# Properties predicted by machine learning for possibly hypothetical materials (not simulated directly)

Formula, Symmetry, Method, Cohesive energy with SOC [eV per atom]
monoclinic Mo2InAs2, P21/m, ML-r2SCAN+rVV10, 4.30
Ca2Mg3Ir2In, Cm, ML-r2SCAN, 3.44